Estimates for ideal, clean interfaces

| Formula | Method | Remark | Result |
|---|---|---|---|
| YSi2(10-11) [P6/mmm]/BaSnO3(100) [Pm-3m] interface | ML-r²SCAN+rVV10 | this method failed a lab check: work of separation | work of separation per unit area 1.68 J/m² |
| WC(10-10) [P-6m2]/CoGe2(110) [Cmce] interface | ML-r²SCAN+rVV10 | - | work of separation per unit area 3.66 J/m² |
| Sb(0001) [R-3m]/AgCl(110) [Fm-3m] interface | ML-r²SCAN+rVV10 | this method failed a lab check: work of separation | work of separation per unit area 0.58 J/m² |
| NbO(110) [Pm-3m]/MgI2(0001) [P-3m1] interface | ML-r²SCAN+rVV10 | this method failed a lab check: work of separation | work of separation per unit area 0.42 J/m² |
| NiAl(110) on AlF3(10−10) (rhombohedral trifluoride structure) | ML-r²SCAN+rVV10 | this method failed a lab check: a work of adhesion's change between two substrates | interface separation energy 0.26 J/m² |
| Sb(0001)/ZrO2(001) (tetragonal zirconia structure) | ML-r²SCAN+rVV10 | this method failed a lab check: a work of adhesion's change between two substrates | interface separation energy 0.35 J/m² |
| CuPd(110)/YF3(010) (β-YF3 type) | ML-r²SCAN+rVV10 | this method failed a lab check: a work of adhesion's change between two substrates | interface separation energy 0.46 J/m² |
| BaAg2(112) [Imma]/Nb3B2(110) [P4/mbm] interface | ML-r²SCAN+rVV10 | - | work of separation per unit area 2.37 J/m² |
| P21/m Ir4Si5(100) on P-3m1 PtS2(0001) | ML-r²SCAN+rVV10 | this method failed a lab check: work of separation | work of separation per unit area 1.27 J/m² |
| W(110)/Al2O3(100) (β-gallia structure) | ML-r²SCAN+rVV10 | this method failed a lab check: a work of adhesion's change between two substrates | interface separation energy 0.78 J/m² |
| LaRh(010) [Cmcm]/CsAu(110) [Pm-3m] interface | ML-r²SCAN+rVV10 | this method failed a lab check: work of separation | work of separation per unit area 0.87 J/m² |
| Al2TiO5(010) [Cmcm]/KI(110) [Fm-3m] interface | ML-r²SCAN+rVV10 | - | work of separation per unit area 0.32 J/m² |
| ScSe(100) [Fm-3m]/Ca(111) [Fm-3m] interface | ML-r²SCAN+rVV10 | - | work of separation per unit area 0.99 J/m² |
| Pm-3m Fe4N(111) on Fm-3m ScAs(100) | ML-r²SCAN+rVV10 | - | work of separation per unit area 2.53 J/m² |
| Ta2Ni(101) [I4/mcm]/TiB(101) [Pnma] interface | ML-r²SCAN+rVV10 | - | work of separation per unit area 5.41 J/m² |
| TiAl3(001) [I4/mmm]/YPt2(100) [Fd-3m] interface | ML-r²SCAN+rVV10 | - | work of separation per unit area 3.97 J/m² |